According to ML-DFT (r2SCAN), Sr2GaRhO5 [Pmmm] has a bulk elastic modulus of 136 GPa.

According to ML-DFT (r2SCAN), a-Ti<sub>0.88</sub>Te<sub>0.12</sub>O<sub>2</sub> (remark: a learned potential made the glass) has an ε<sub>s</sub> of 30.0.

According to ML-r²SCAN+rVV10, a-C-H-B (34 at.% H and 23 at.% B, balance C, mass density 2.374 g cm⁻³) (remark: a learned potential made the glass) has an elastic modulus of 328 GPa.

At the ML-DFT (PBEsol) level, a (100)-oriented WNb<sub>2</sub>Zr surface [Fm-3m] shows a surface energy σ of 2.41 J/m2.

At the ML-r²SCAN+rVV10 with HSE06 band edges level, a Cu<sub>3</sub>Au(110) (Pm-3m)/PbPo(110) (Fm-3m) stack (remark: this method failed a lab check) shows a barrier height Φ<sub>Bn</sub> of -0.27 eV.

At the ML-DFT (r2SCAN) level, a-SiAlO<sub>x</sub>N<sub>y</sub> (Si:Al = 96:4, O:N = 61:39) (remark: a learned potential made the glass) shows an E<sub>form</sub> of -2.08 eV/atom.

According to ML-DFT (r2SCAN), amorphous Hf72Zr18Ti6Si4 oxide (remark: a learned potential made the glass) has an ε<sub>s</sub> of 19.7.

According to ML-DFT (r2SCAN), Ti<sub>4</sub>Y<sub>2</sub>Ba<sub>2</sub>O<sub>13</sub> [C2/c] has a m<sub>e</sub>* of 2.16 m_0.

According to ML-r²SCAN with hybrid band edges, the a-Nb<sub>0.7</sub>Ge<sub>0.3</sub>O<sub>2.35</sub>/GaN interface (remark: a learned potential made the glass; this method failed a lab check) has an electron injection barrier of 1.00 eV.

According to ML-r²SCAN+rVV10, a-AlSrO<sub>x</sub>N<sub>y</sub> (Al:Sr = 76:24, O:N = 50:50) (remark: a learned potential made the glass) has an E<sub>form</sub> of -2.24 eV/atom.

At the ML-r²SCAN+rVV10 level, Ti(0001) on a C-terminated W<sub>2</sub>C(110) substrate (remark: this method failed a lab check) shows a reversible work per unit area to separate the interface into two free surfaces of 5.10 J/m2.

According to an ML model of a dielectric-dependent hybrid with spin–orbit coupling, the LaLu<sub>0.75</sub>Al<sub>0.25</sub>O<sub>3</sub>/KNbO<sub>3</sub> interface, (001) orientation, at the in-plane lattice constant of Sr<sub>0.5</sub>Ca<sub>0.5</sub>HfO<sub>3</sub> (remark: this method failed a lab check) has a conduction band offset (KNbO<sub>3</sub> relative to LaAl<sub>0.25</sub>Lu<sub>0.75</sub>O<sub>3</sub>) of -3.80 eV.

At the ML-r²SCAN+rVV10 with HSE06 band edges level, RbYS<sub>2</sub>(10-11) (R-3m) with an AgScO<sub>2</sub>(0001) (R-3m) overlayer shows a valence band offset (AgScO<sub>2</sub> relative to RbYS<sub>2</sub>) of 0.64 eV.

According to an ML model of a dielectric-dependent hybrid with spin–orbit coupling, the SrTiO<sub>3</sub>/Sr<sub>0.5</sub>Ba<sub>0.5</sub>TiO<sub>3</sub> interface, (001) orientation, at the in-plane lattice constant of LaScO<sub>3</sub> (remark: this method failed a lab check) has a valence band offset (SrTiO<sub>3</sub> relative to Ba<sub>0.5</sub>Sr<sub>0.5</sub>TiO<sub>3</sub>) of 0.04 eV.

According to ML-DFT (r2SCAN), Mo<sub>7</sub>Fe<sub>13</sub>O<sub>30</sub> [P1] has a bulk elastic modulus of 178 GPa.

At the ML-r²SCAN+rVV10 with HSE06 band edges level, a TaO<sub>2</sub>(101) (P4<sub>2</sub>/mnm)/ZrO<sub>2</sub>(210) (Pca2<sub>1</sub>) stack, lattice match 2 (remark: this method failed a lab check) shows a barrier height Φ<sub>Bn</sub> of 0.95 eV.

According to ML-r²SCAN+rVV10, Hf8Ga2NiSe7 [P4/mmm] has a formation energy from the elements of -1.13 eV/atom.

At the ML-DFT (r2SCAN) level, Nb3B2As [P63/mmc] shows an estimated band-gap energy of 0.00 eV.

At the ML-DFT (r2SCAN) level, YNiTa<sub>2</sub>S [C2/m] shows a bulk elastic modulus of 138 GPa.

According to ML-DFT (r2SCAN), BaNdCu6O [F-43m] has a bulk elastic modulus of 94 GPa.

At the ML-RPBE level, the (001) surface of CrNi23Sn8 [Amm2] shows a carbon adsorption energy calculated with the RPBE functional of 1.70 eV.

According to ML-DFT (r2SCAN), a-Nb<sub>0.46</sub>Al<sub>0.35</sub>Si<sub>0.19</sub>O<sub>2.055</sub> (remark: a learned potential made the glass) has an ε<sub>s</sub> of 11.4.

At the ML-r²SCAN+rVV10 level, ZrScBa<sub>2</sub>S<sub>6</sub> [P2<sub>1</sub>/c] shows an ω<sub>p</sub> of 1.62 eV.

At the ML-DFT (r2SCAN) level, Co8Si7Ni8Pd2 [R-3m] shows a resistivity ρ at 300 K of 19.1 μΩ-cm.

At the ML model of a dielectric-dependent hybrid with spin–orbit coupling level, the AgTaO<sub>3</sub>/BiIn<sub>0.25</sub>Ga<sub>0.75</sub>O<sub>3</sub> interface, (001) orientation, at the in-plane lattice constant of LSAT (remark: this method failed a lab check) shows a valence band offset (AgTaO<sub>3</sub> relative to BiGa<sub>0.75</sub>In<sub>0.25</sub>O<sub>3</sub>) of -0.16 eV.

At the ML-DFT (r2SCAN) level, Ca at infinite dilution in Pd shows a ΔH<sub>sol</sub> (elemental solute reference) of -1.88 eV.

According to ML-hybrid DFT (HSE06), Sn<sub>2</sub>RbCsP<sub>2</sub> [P2<sub>1</sub>/m] has an electronic part of the relative permittivity (ε<sub>el</sub>) of 7.00.

At the ML-hybrid DFT (HSE06) level, Cu<sub>2</sub>Y<sub>2</sub>CaO<sub>6</sub> [I4/mmm] shows an electronic part of the relative permittivity (ε<sub>el</sub>) of 4.65.

At the ML-HSE06 with spin–orbit coupling level, the Ga<sub>0.9375</sub>In<sub>0.0625</sub>As/InP<sub>0.625</sub>As<sub>0.375</sub> interface, (001) orientation, at the in-plane lattice constant of GaAs (remark: this method failed a lab check) shows a conduction band offset (InAs<sub>0.375</sub>P<sub>0.625</sub> relative to In<sub>0.0625</sub>Ga<sub>0.9375</sub>As) of -0.22 eV.

According to ML-DFT (r2SCAN), a (100)-oriented Mo<sub>5</sub>Mn surface [Cmmm] has a surface energy σ of 2.83 J/m2.

At the ML-DFT (r2SCAN) level, a (10-12)-oriented HgSr<sub>2</sub>BaI<sub>3</sub> surface [P3<sub>1</sub>21] shows a surface energy σ of 0.26 J/m2.

According to ML-HSE06 with spin–orbit coupling, the Ga<sub>0.875</sub>Al<sub>0.125</sub>As/AlAs interface, (001) orientation, at the in-plane lattice constant of InP (remark: this method failed a lab check) has a conduction band offset (AlAs relative to Al<sub>0.125</sub>Ga<sub>0.875</sub>As) of 0.28 eV.